ML estimates for known or invented materials:

an ML model of a dielectric-dependent hybrid+SOC predicts that the LaScO3/SrZr0.5Sn0.5O3 heterojunction on NdScO3(001) (remark: this method failed a lab check) has a conduction band offset (SrZr0.5Sn0.5O3 relative to LaScO3) of -0.06 eV.
an ML model of a dielectric-dependent hybrid+SOC gives the NaSbO3/LaAl0.25Sc0.75O3 heterojunction on Sr0.5Ca0.5Zr0.5Ti0.5O3(001) (remark: this method failed a lab check) a conduction band offset (LaAl0.25Sc0.75O3 relative to NaSbO3) of 3.81 eV.
an ML model of a dielectric-dependent hybrid+SOC gives the La0.5Y0.5GaO3/YScO3 heterojunction on YScO3(001) (remark: this method failed a lab check) a conduction band offset (YScO3 relative to La0.5Y0.5GaO3) of 1.01 eV.
an ML model of a dielectric-dependent hybrid+SOC gives the YInO3/La0.5Bi0.5In0.5Lu0.5O3 heterojunction on SrTiO3(001) (remark: this method failed a lab check) a conduction band offset (La0.5Bi0.5In0.5Lu0.5O3 relative to YInO3) of -0.29 eV.
an ML model of a dielectric-dependent hybrid+SOC gives the KNbO3/PbSn0.25Ti0.75O3 heterojunction on SrTiO3(001) (remark: this method failed a lab check) a conduction band offset (PbSn0.25Ti0.75O3 relative to KNbO3) of 0.57 eV.
an ML model of a dielectric-dependent hybrid+SOC predicts that the KNbO3/La0.5Bi0.5LuO3 heterojunction on CaZrO3(001) (remark: this method failed a lab check) has a conduction band offset (La0.5Bi0.5LuO3 relative to KNbO3) of 1.91 eV.
an ML model of a dielectric-dependent hybrid+SOC predicts that the LaScO3/LaIn0.5Lu0.5O3 heterojunction on BaSnO3(001) (remark: this method failed a lab check) has a conduction band offset (LaIn0.5Lu0.5O3 relative to LaScO3) of 0.15 eV.
an ML model of a dielectric-dependent hybrid+SOC predicts that the Ba0.5Sr0.5Hf0.25Sn0.75O3/Sr0.5Ca0.5Hf0.25Sn0.75O3 heterojunction on SrTiO3(001) (remark: this method failed a lab check) has a conduction band offset (Sr0.5Ca0.5Hf0.25Sn0.75O3 relative to Ba0.5Sr0.5Hf0.25Sn0.75O3) of 0.34 eV.
an ML model of a dielectric-dependent hybrid+SOC predicts that the β-Al0.75In0.5Ga0.75O3/β-Al0.25In0.5Ga1.25O3 heterojunction on β-Al0.25In0.5Ga1.25O3(010) (remark: this method failed a lab check) has a conduction band offset (β-Al0.25In0.5Ga1.25O3 relative to β-Al0.75In0.5Ga0.75O3) of -0.25 eV.
an ML model of a dielectric-dependent hybrid+SOC gives β-Al1.5In0.5O3/β-AlGaO3 on β-In0.25Ga1.75O3(−201) (remark: this method failed a lab check) a conduction band offset (β-AlGaO3 relative to β-Al1.5In0.5O3) of -0.25 eV.
an ML model of a dielectric-dependent hybrid+SOC gives the Sr0.5Pb0.5SnO3/SrTiO3 heterojunction on Sr0.5Pb0.5HfO3(001) (remark: this method failed a lab check) a conduction band offset (SrTiO3 relative to Sr0.5Pb0.5SnO3) of -0.07 eV.
an ML model of a dielectric-dependent hybrid+SOC predicts that PbHf0.75Sn0.25O3/YScO3 on Ba0.5Ca0.5TiO3(001) (remark: this method failed a lab check) has a conduction band offset (YScO3 relative to PbHf0.75Sn0.25O3) of 3.06 eV.
an ML model of a dielectric-dependent hybrid+SOC predicts that the Ca0.5Pb0.5Zr0.5Hf0.5O3/K0.5Na0.5NbO3 heterojunction on BaTiO3(001) (remark: this method failed a lab check) has a conduction band offset (K0.5Na0.5NbO3 relative to Ca0.5Pb0.5Zr0.5Hf0.5O3) of -2.42 eV.
an ML model of a dielectric-dependent hybrid+SOC predicts that the LaAl0.5Sc0.5O3/PbHf0.5Ti0.5O3 heterojunction on KTa0.5Nb0.5O3(001) (remark: this method failed a lab check) has a conduction band offset (PbHf0.5Ti0.5O3 relative to LaAl0.5Sc0.5O3) of -2.14 eV.
an ML model of a dielectric-dependent hybrid+SOC predicts that the LaAl0.25Sc0.75O3/KTa0.75Nb0.25O3 heterojunction on Ba0.5Sr0.5HfO3(001) (remark: this method failed a lab check) has a conduction band offset (KTa0.75Nb0.25O3 relative to LaAl0.25Sc0.75O3) of -2.70 eV.
an ML model of a dielectric-dependent hybrid+SOC gives the LaGa0.75Sc0.25O3/La0.5Bi0.5Lu0.25Ga0.75O3 heterojunction on LaGaO3(001) (remark: this method failed a lab check) a conduction band offset (La0.5Bi0.5Lu0.25Ga0.75O3 relative to LaGa0.75Sc0.25O3) of -1.66 eV.
an ML model of a dielectric-dependent hybrid+SOC gives KTa0.5Nb0.5O3/PbTiO3 on LaGaO3(001) (remark: this method failed a lab check) a conduction band offset (PbTiO3 relative to KTa0.5Nb0.5O3) of 0.25 eV.
an ML model of a dielectric-dependent hybrid+SOC predicts that Sr0.5Pb0.5Sn0.5Ti0.5O3/BaTiO3 on KNbO3(001) (remark: this method failed a lab check) has a conduction band offset (BaTiO3 relative to Sr0.5Pb0.5Sn0.5Ti0.5O3) of -1.14 eV.
an ML model of a dielectric-dependent hybrid+SOC predicts that the PbSnO3/PbSn0.5Ti0.5O3 heterojunction on BaHf0.5Sn0.5O3(001) (remark: this method failed a lab check) has a conduction band offset (PbSn0.5Ti0.5O3 relative to PbSnO3) of 0.41 eV.
an ML model of a dielectric-dependent hybrid+SOC gives the β-(Al0.75Ga0.25)2O3/β-AlIn0.25Ga0.75O3 heterojunction on β-In0.25Ga1.75O3(010) (remark: this method failed a lab check) a conduction band offset (β-AlIn0.25Ga0.75O3 relative to β-Al1.5Ga0.5O3) of -0.78 eV.
an ML model of a dielectric-dependent hybrid+SOC gives the Sr0.5Pb0.5Hf0.75Sn0.25O3/KTaO3 heterojunction on BaSn0.5Ge0.5O3(001) (remark: this method failed a lab check) a conduction band offset (KTaO3 relative to Sr0.5Pb0.5Hf0.75Sn0.25O3) of -1.35 eV.
an ML model of a dielectric-dependent hybrid+SOC gives the PbTiO3/YLuO3 heterojunction on SrTiO3(001) (remark: this method failed a lab check) a conduction band offset (YLuO3 relative to PbTiO3) of 3.46 eV.
an ML model of a dielectric-dependent hybrid+SOC predicts that the LaScO3/PbTiO3 heterojunction on LaScO3(001) (remark: this method failed a lab check) has a conduction band offset (PbTiO3 relative to LaScO3) of -2.75 eV.
an ML model of a dielectric-dependent hybrid+SOC gives the Sr0.5Pb0.5ZrO3/LaAlO3 heterojunction on SrTiO3(001) (remark: this method failed a lab check) a conduction band offset (LaAlO3 relative to Sr0.5Pb0.5ZrO3) of 0.46 eV.
an ML model of a dielectric-dependent hybrid+SOC gives the PbZrO3/PbHfO3 heterojunction on Ba0.5Sr0.5Zr0.25Sn0.75O3(001) (remark: this method failed a lab check) a conduction band offset (PbHfO3 relative to PbZrO3) of -0.04 eV.
an ML model of a dielectric-dependent hybrid+SOC predicts that the β-(Al0.25Ga0.75)2O3/β-Al1.25In0.25Ga0.5O3 heterojunction on β-Al1.5In0.5O3(−201) (remark: this method failed a lab check) has a conduction band offset (β-Al1.25In0.25Ga0.5O3 relative to β-Al0.5Ga1.5O3) of 0.45 eV.
an ML model of a dielectric-dependent hybrid+SOC gives the BaZr0.5Ti0.5O3/PbSnO3 heterojunction on SrTiO3(001) (remark: this method failed a lab check) a conduction band offset (PbSnO3 relative to BaZr0.5Ti0.5O3) of -0.40 eV.
an ML model of a dielectric-dependent hybrid+SOC gives the Ca0.5Pb0.5HfO3/BaSnO3 heterojunction on SrTiO3(001) (remark: this method failed a lab check) a conduction band offset (BaSnO3 relative to Ca0.5Pb0.5HfO3) of -2.38 eV.
an ML model of a dielectric-dependent hybrid+SOC gives the K0.5Ag0.5NbO3/LaLuO3 heterojunction on PbTiO3(001) (remark: this method failed a lab check) a conduction band offset (LaLuO3 relative to K0.5Ag0.5NbO3) of 3.95 eV.
an ML model of a dielectric-dependent hybrid+SOC gives the BaZrO3/Ba0.5Pb0.5SnO3 heterojunction on NdScO3(001) (remark: this method failed a lab check) a conduction band offset (Ba0.5Pb0.5SnO3 relative to BaZrO3) of -1.77 eV.
an ML model of a dielectric-dependent hybrid+SOC predicts that the β-Al1.25In0.5Ga0.25O3/β-(Al0.375Ga0.625)2O3 heterojunction on β-Al0.75Ga1.25O3(010) (remark: this method failed a lab check) has a conduction band offset (β-Al0.75Ga1.25O3 relative to β-Al1.25In0.5Ga0.25O3) of 0.49 eV.
an ML model of a dielectric-dependent hybrid+SOC predicts that the LaScO3/KTa0.25Sb0.75O3 heterojunction on LSAT(001) (remark: this method failed a lab check) has a conduction band offset (KTa0.25Sb0.75O3 relative to LaScO3) of -3.31 eV.